Rough figures, taken from calculations and perturbed at random

compound	space group	case	method	remark	result
alpha-Al2O3	R-3c	C on Al's site next to Ca on Al's site	approximate DFT-HSE06	the host may rearrange around C_Al–Ca_Al(+2)	transition level below conduction band (+2/+1) 7.38 eV
alpha-quartz SiO2	P3221	B on Si's site next to P on Si's site	approximate DFT-HSE06	-	transition level below conduction band (+1/0) 6.38 eV
elemental silicon-I	-	Au-O pair (Au_{Si}–O_{i})	approximate DFT-HSE06	-	transition level below conduction band (+1/0) 1.06 eV
beta-trisilicon tetranitride	-	Si-Si pair (SiN–SiN)	approximate DFT-HSE06	Si_N–Si_N(-4) may not be converged; some electrons of Si_N–Si_N(-4) may be the host's own	transition level below conduction band (-2/-4) 0.24 eV
alpha-gallium(III) nitride	-	Sc-vacancy pair (ScGa–VGa)	approximate DFT-HSE06	Sc_Ga–v_Ga can rearrange into a lower defect	transition level below conduction band (0/-1) 2.05 eV
zircon-type hafnium orthosilicate	-	Al-Ti pair (AlSi–TiHf)	approximate DFT-HSE06	-	transition level below conduction band (+2/+1) 6.38 eV